Source of all values: a machine-learned model estimating the named method's output, not calculations or measurements. Some random noise has been added.

When one Pd atom in an interstitial position in the interfacial region of Sn/Si (100) (remark: an idealized interface) is treated with estimated r2SCAN meta-GGA, the segregation energy (final minus initial energy as the dopant leaves the semiconductor interior for the best interface site) is -1.8 eV.
In this work, the segregation energy per atom (most stable interface position minus a position inside the semiconductor) for P substituting for Si at the interface that Si (100) forms with NbNi$_{3}$ (relaxed from COD 1522733) (remark: an idealized interface) at the estimated r2SCAN meta-GGA level is -0.7 eV.
We consider substitutional B at the interface of Si (110) with an overlayer of Lu (remark: an idealized interface), for which the estimated r2SCAN meta-GGA segregation energy is about -0.7 eV.
Note on a single As atom replacing Si at the junction of NbGe$_{2}$ and Si (110) (remark: an idealized interface): segregation energy (dopant energy at the best interface site minus that inside the semiconductor) with estimated r2SCAN meta-GGA is about -1.49 eV.
For reference, the estimated r2SCAN meta-GGA best-site segregation energy (interface minus semiconductor interior) for the Mg-on-Ge substitution at the buried interface of amorphous Ti$_{x}$Zr$_{1-x}$O$_{2}$ (x = 0.8)-covered Ge (100) (remark: an idealized interface; a learned potential made the glass) is -2.86 eV.
Within estimated r2SCAN meta-GGA, the interfacial segregation energy (energy at the preferred interface site, taking the semiconductor interior as zero) for a single Nb interstitial in the interfacial region of Ag$_{3}$Sn/Si (100) (remark: an idealized interface) comes to -1.4 eV.
At the estimated r2SCAN meta-GGA level, the solute segregation energy (energy with the dopant at its preferred interface site less that with it in the semiconductor) for the Na_i defect at the interface of Si (110) with an overlayer of Cd (remark: an idealized interface) is -2.0 eV.
Checked the estimated r2SCAN meta-GGA segregation energy (final minus initial energy as the dopant leaves the semiconductor interior for the best interface site) for the F interstitial located at the Ge (100)/Hf$_{5}$Si$_{3}$ boundary (remark: an idealized interface) and got about -1.4 eV.
Going by estimated r2SCAN meta-GGA, the interface segregation energy (lowest-energy interface site minus semiconductor bulk site) for a single Pd interstitial at the interface of Si (110) with an overlayer of V$_{3}$Sn (relaxed from COD 1540204) (remark: an idealized interface) should be -1.7 eV.
System: one Mo atom in an interstitial position in the interfacial region of Cr/Ge (100) (remark: an idealized interface); functional: estimated r2SCAN meta-GGA; interface segregation energy (referenced to the dopant inside the semiconductor, negative if the best interface site attracts it): -4.18 eV.
Within estimated r2SCAN meta-GGA, the best-site segregation energy for the P_Si substitutional defect located at the SiGe (110)/Y$_{3}$Si$_{5}$ boundary (remark: an idealized interface) comes to -1.9 eV.
Based on estimated r2SCAN meta-GGA, the interface segregation energy for a single Zn interstitial sitting between the GdSi film and the Ge (110) surface (remark: an idealized interface) is estimated at -2.3 eV.
